Estimates, from a fitted model

Columns: ML-estimated band-gap energy [eV]; ML-estimated formation enthalpy [eV/atom]; ML-estimated thermal conductivity [W/(m K)]; ML-estimated bulk modulus [gigapascals]; ML-estimated high-frequency dielectric constant
Al1.24Ga0.76O3 | 6.80, -3.02, 9.8, 220, 3.2
CeTa2Tl2S7 | 1.03, -1.19, 0.58, 40.7, 9
BaMgSeO | 3.61, -2.45, 2.48, 56, 4.3
Ca3PN3 | 1.69, -1.14, 4.31, 91, 5.4
Ga₀.₆Sb₁.₄Se₀.₀₃ | 0.55, -0.16, 2.47, 45.8, 19
RbRuCO₃F | 2.27, -1.67, 1.88, 42.7, 3.3
Nd₄O₃F₆ | 6.62, -4.23, 3.66, 115, 3.0
PrTeCuO | 2.30, -1.97, 2.19, 75, 8.0